compound	space group	case	functional	remark	result
N10 Sc11 Ti1 Zr2	Amm2	-	ML-r2SCAN meta-GGA	-	mean phonon frequency 345 cm-1
Ga2 Ge1 Y2	C2/m	-	ML-r2SCAN meta-GGA	-	width of hyperbolic range 0.000 eV
yttrium oxytungstate (Y2WO6)	P2_12_12_1	N_{O} center, at the allowed chemical potentials that minimize its formation energy	ML-r²SCAN with HSE06 band edges	further charges may be stable	formation energy with Fermi level at valence band top (charge +1) 0.54 eV
cubic gold(100) deposited on rhombohedral barium hexafluoronickelate(IV) (10-10)	-	-	ML-r²SCAN+rVV10 with HSE06 band edges	this method failed a lab check	hole barrier 3.54 eV
Mg3 Se1 Te2	Cmc2_1	-	ML-r²SCAN+rVV10	-	vibrational free energy (298 K) -29 meV/atom
C1 Cu1 F2 O3 Sr1	Pbcm	-	ML-r2SCAN meta-GGA	-	electron density of states mass 10.7 m_e
Na3 Pb1	Fm-3m	-	ML-r²SCAN+rVV10	-	elastic constant (C11) 21 GPa
LaMoO(PO4)F	R3m	-	ML-HSE06 hybrid DFT	-	electronic polarisability 12.9 Å³ per formula unit
cesium tetrathiotungstate (Cs2WS4)	Pnma	-	ML-r2SCAN meta-GGA	-	total infrared intensity 1012 km/mol
As6 O25 Sb4	P-1	at a temperature of 300 K	ML-r2SCAN meta-GGA	-	four phonon percent of heat carrying phonons scattering 20.1
Mg3 Ta1	Immm	-	ML-r2SCAN meta-GGA	-	resistivity times mean free path along best axis 12.5 ×10⁻¹⁶ Ω m²
Sc2VFe	P4/mmm	-	ML-r2SCAN meta-GGA	-	wavelength (dip in reflectance) 474 nm
Cu36Ir7Pd2Pt2	Immm	-	ML-r2SCAN meta-GGA	-	universal anisotropy index 1.48
Ir3 Pt1 V2	Pmm2	-	ML-r2SCAN meta-GGA	-	states at Fermi level 0.64 per eV per atom
Cl3 O1 Sb1	P4_2/mnm	-	ML-r²SCAN+rVV10 shifted to the HSE06 gap	-	refractive index at 589 nm (along c) 1.93
Ag1 Mo1 Zr2	P4/mmm	-	ML-r2SCAN meta-GGA	-	elastic constant (C13) 94 GPa